A fitted model's guesses (not first-principles results)

yttrium vanadium oxide (YVO4) (I4_1/a) by ML-DFT-r2SCAN => optical dielectric constant calculated with r2SCAN 4.64
C2H6N4NaO4As (C2/c) by ML-r²SCAN and r²SCAN+rVV10 => ε_inf 2.55
Ge2Si2OS7 (I4_1/a) by ML-DFT-r2SCAN => optical dielectric constant calculated with r2SCAN 3.96
BaCa4Zn2F14 (P21) by ML-DFT-HSE06 => ε_inf 2.16
K6Sr3SnAu6I18 (C2/c) by ML-r²SCAN and r²SCAN+rVV10 => ε_inf 3.97
sodium scandium telluride (NaScTe2) (R-3m) by ML-DFT-HSE06 => ε_inf 7.25
VO(SeO3)·H2O (P-1) by ML-DFT-HSE06 => ε_inf 3.38
potassium silver tantalum oxide (KAgTa2O6) (R32) by ML-DFT-r2SCAN => ε_inf 5.30
Ca3Hf2O7 (I4/mmm) by ML-DFT-HSE06 => ε_inf 3.68
CdAl2Se4 (I-4) by ML-DFT-HSE06 => ε_inf 5.45
magnesium manganese chloride (MgMnCl6) (C2) by ML-DFT-HSE06 => ε_inf 3.88
ordered Bi2Ge0.25Si1.75O7 (Cm) by ML-DFT-r2SCAN => ε_inf 3.96
Cs2Al2O9P2 (P-1) by ML-DFT-r2SCAN => ε_inf 2.36
TaAl2LiC2N6 (C222_1) by ML-DFT-r2SCAN => optical dielectric constant calculated with r2SCAN 5.27
Li2ZrSe3 (C2/m) by ML-DFT-HSE06 => ε_inf 7.28
As2Te2S (R-3m) by ML-r²SCAN and r²SCAN+rVV10 => ε_inf 28.7
calcium vanadium oxide (Ca3V2O8) (P2_1/c) by ML-r²SCANh => ε_inf 3.27
bismuth magnesium oxide (Bi2Mg4O9) (R-3c) by ML-r²SCANh => ε_inf 3.96
ordered SrSe0.25S0.75 (R-3m) by ML-r²SCAN and r²SCAN+rVV10 => ε_inf 4.41
mercury beryllium sulfide (HgBe4S5) (I-4) by ML-DFT-r2SCAN => optical dielectric constant calculated with r2SCAN 5.60
Ge2OF4 (Cc) by ML-DFT-HSE06 => ε_inf 2.38
Sm3Sb5O12 (I-43m) by ML-DFT-r2SCAN => ε_inf 4.62
cesium sodium samarium bromide (Cs2NaSmBr6) (Fm-3m) by ML-DFT-HSE06 => ε_inf 2.94
Bi13Co2YSe8S15 (Cm) by ML-DFT-r2SCAN => optical dielectric constant calculated with r2SCAN 12.6